{"compound": "BaSnO3(110) covered by TiAl(001)", "method": "ML-r2SCAN+rVV10", "remark": "this method failed a lab check", "ideal work of separation (W_sep) [J/m^2]": 4.2}
{"compound": "Mg7ZrSc2N8", "space_group": "No. 1", "system": "N-site Si (Si_{N})", "method": "ML-HSE06 hybrid DFT", "remark": "further charges may be stable", "charge-state transition level (-/0) referenced to the VBM [eV]": 1.6}
{"compound": "Si2RhOF6", "space_group": "No. 2", "method": "ML-r2SCAN meta-GGA", "K_0 [GPa]": 18}
{"compound": "LaSe contact to ZnO(10-10)", "method": "ML-r2SCAN meta-GGA", "specific interfacial energy [J/m^2]": -1.6}
{"compound": "HfNbN (001) surface", "space_group": "No. 129", "method": "ML-r2SCAN meta-GGA", "work function [eV]": 2.9}
{"compound": "YTe contact to AlN(10-10)", "method": "ML-r2SCAN meta-GGA", "specific interfacial energy [J/m^2]": 1.4}
{"compound": "Ni5GeP2", "space_group": "Immm", "system": "(001) surface", "method": "ML-r2SCAN meta-GGA", "surface energy σ [J/m^2]": 1.2}
{"compound": "Y3Zr9N2O7", "space_group": "No. 216", "method": "ML-r2SCAN meta-GGA", "estimated energy band gap [eV]": 0.0}
{"compound": "YSr16Hf7O32", "space_group": "No. 189", "method": "ML-r2SCANh", "heat of formation [eV atom⁻¹]": -3.4}
{"compound": "HfO2 with a Ru3Tl metal gate", "method": "ML-r2SCAN meta-GGA", "remark": "a learned potential made the glass; this method failed a lab check", "gate electrode EWF [eV]": 4.2}
{"compound": "CaPd(BO3)2", "space_group": "No. 148", "method": "ML-r2SCAN meta-GGA", "static relative permittivity": 10}
{"compound": "Tb2IrSn6", "space_group": "No. 10", "method": "ML-r2SCAN meta-GGA", "plasma frequency [eV]": 3.9}
{"compound": "RbAuO", "space_group": "I4/mmm", "method": "ML-r2SCAN meta-GGA", "remark": "without LO-TO splitting", "highest Γ-point phonon frequency [1/cm]": 540}
{"compound": "LuInO3", "space_group": "R3c", "method": "ML-HSE06 with spin-orbit coupling where it matters, over all directions", "effective mass of electrons [m_e]": 0.4}
{"compound": "Ca2GeO4", "space_group": "Imma", "method": "ML-r2SCAN meta-GGA", "isotropic average of the lattice thermal conductivity tensor at room temperature without isotopic disorder (phonon Boltzmann equation, r2SCAN meta-GGA) [W/(m·K)]": 8}
{"compound": "LiYTe2 (10-14) surface", "space_group": "No. 166", "method": "ML-r2SCAN meta-GGA", "surface energy σ [J/m^2]": 0.3}